Estimates, from a fitted model

compound | ML-estimated total thermal conductivity [W/(cm K)]
MoO1.83Te0.17 is 0.09
Cu3NbS3.92Se0.08 is 0.038
Y0.99Nd0.01VS4 is 0.024
Eu3Tl2O6 is 0.026
GeFe3Se2 is 0.044
SrS0.02O0.98 is 0.079
NaGaSe2 is 0.016
Nd2ScTe2Br5 is 0.0070
Cd0.04In0.94Te0.06As0.96 is 0.066
barium orthogermanate (Ba2GeO4) is 0.022
CrAgTe2 is 0.0064
MgFeF5 is 0.042
Ba2Al2TeF16 is 0.013
KLuMo2Pb3O11 is 0.011
Tb3NbO7 is 0.010
Ag3SbS4 is 0.0049
KAg5Te3 is 0.0021
RhOLuSe2 is 0.022
LiY0.64Lu0.36F4 is 0.043
LiY0.9Er0.1F4 is 0.047
LiZnIn2P3 is 0.039
CsFe4Te3HS2 is 0.014
Li3SmSb2 is 0.022
TiNiAs is 0.053
Al0.5In0.5As is 0.080
Na12Sb4S13 is 0.010
Na3VSe4 is 0.008
InAs0.34Sb0.66 (No. 216) is 0.074
Cs2Mo3Se3O16 is 0.013
LiPrO2 is 0.024
AlGe2HSe6 is 0.011
AlV4Sb8 is 0.018